1. amorphous Si57B37Te6 oxide: ML-r2SCAN with HSE06's shift (remark: a learned potential made the glass; this method failed a lab check) predicted Tauc gap 5.75 eV
2. amorphous yttrium niobium aluminum oxide (Nb/(Y+Nb+Al) = 0.32, Al/(Y+Nb+Al) = 0.21): ML-r2SCAN with HSE06's shift (remark: a learned potential made the glass; this method failed a lab check) predicted Tauc gap 4.57 eV
3. a-Ti-Zr-Si-O (cation ratio Ti:Zr:Si = 70:24:6): ML-r2SCAN with HSE06's shift (remark: a learned potential made the glass; this method failed a lab check) predicted Tauc gap 4.13 eV
4. amorphous Al65Hf19Y16 oxide: ML-r2SCAN with HSE06's shift (remark: a learned potential made the glass; this method failed a lab check) predicted Tauc gap 5.87 eV
5. amorphous titanium hafnium tantalum oxide (Hf/(Ti+Hf+Ta) = 0.35, Ta/(Ti+Hf+Ta) = 0.13): ML-r2SCAN with HSE06's shift (remark: a learned potential made the glass; this method failed a lab check) predicted Tauc gap 4.19 eV
6. a-Sb-Ge-Se-Te (28 at.% Ge, 24 at.% Se and 16 at.% Te, balance Sb): ML-r2SCAN with HSE06's shift (remark: a learned potential made the glass; this method failed a lab check) predicted Tauc gap 0.46 eV
7. a-As-Te-Sb-Se (34 at.% Te, 19 at.% Sb and 7 at.% Se, balance As): ML-r2SCAN with HSE06's shift (remark: a learned potential made the glass; this method failed a lab check) predicted Tauc gap 0.67 eV
8. a-SiYON (32.1 at.% Si, 8.5 at.% Y, 23.7 at.% O and 35.6 at.% N): ML-r2SCAN with HSE06's shift (remark: a learned potential made the glass; this method failed a lab check) predicted Tauc gap 4.56 eV
9. amorphous zinc silicon tungsten tin oxide (Si/(Zn+Si+W+Sn) = 0.23, W/(Zn+Si+W+Sn) = 0.18, Sn/(Zn+Si+W+Sn) = 0.08): ML-r2SCAN with HSE06's shift (remark: a learned potential made the glass; this method failed a lab check) predicted Tauc gap 4.11 eV
10. a-Se-S-Si (40 at.% S and 15 at.% Si, balance Se): ML-r2SCAN with HSE06's shift (remark: a learned potential made the glass; this method failed a lab check) predicted Tauc gap 1.91 eV
11. a-S-Ge-Bi (35 at.% Ge and 8 at.% Bi, balance S): ML-r2SCAN with HSE06's shift (remark: a learned potential made the glass; this method failed a lab check) predicted Tauc gap 1.72 eV
12. amorphous niobium lanthanum tantalum oxide (Nb₀.₈₅La₀.₁Ta₀.₀₅O₂.₄): ML-r2SCAN with HSE06's shift (remark: a learned potential made the glass; this method failed a lab check) predicted Tauc gap 4.22 eV
13. a-Sn-S-La (40 at.% S and 17 at.% La, balance Sn): ML-r2SCAN with HSE06's shift (remark: a learned potential made the glass; this method failed a lab check) predicted Tauc gap 0.99 eV
14. amorphous indium tin tungsten oxide (Sn/(In+Sn+W) = 0.38, W/(In+Sn+W) = 0.11): ML-r2SCAN with HSE06's shift (remark: a learned potential made the glass; this method failed a lab check) predicted Tauc gap 2.85 eV
15. a-SiMgON (29.8 at.% Si, 12.8 at.% Mg, 27.6 at.% O and 29.9 at.% N): ML-r2SCAN with HSE06's shift (remark: a learned potential made the glass; this method failed a lab check) predicted Tauc gap 5.01 eV
16. a-Se-Si-Ge (32 at.% Si and 13 at.% Ge, balance Se): ML-r2SCAN with HSE06's shift (remark: a learned potential made the glass; this method failed a lab check) predicted Tauc gap 1.79 eV